Formula, Space group, Theory, Result
CsRbC2O4, P21/c, ML-r²SCAN, electronic part of the relative permittivity at the r²SCAN level 2.36
YAl₃C₃, P6₃/mmc, ML-HSE, clamped-ion dielectric permittivity ε(∞) 9.4
FePO₄·H₂O, C2/c, ML-HSE, clamped-ion dielectric permittivity ε(∞) 3.28
K2Fe2O3, I213, ML-r²SCAN, clamped-ion dielectric permittivity ε(∞) 4.12
Cu₂Zn₃S₄, C2, ML-HSE, clamped-ion dielectric permittivity ε(∞) 6.07
magnesium pyrovanadate (Mg₂V₂O₇), C2/c, ML-HSE, clamped-ion dielectric permittivity ε(∞) 3.19
BaMn(SeO4)2, P-1, ML-HSE, clamped-ion dielectric permittivity ε(∞) 2.94
CaY₂Te₄, C2/m, "ML-HSE06, on the structure from r²SCAN", ε_∞ (HSE06) 6.72
Rb₂KRa₂W₂O₈(TaO₄), P1̄, ML-r²SCAN0, clamped-ion dielectric permittivity ε(∞) 2.65
Zn₆ZrS₈, I422, ML-r²SCAN and r²SCAN+rVV10, clamped-ion dielectric permittivity ε(∞) 6.77
Ca(OH)Br, Pnma, ML-HSE, clamped-ion dielectric permittivity ε(∞) 2.89
Rb₃LiBe₂F₈, P2₁, ML-r²SCAN, clamped-ion dielectric permittivity ε(∞) 1.94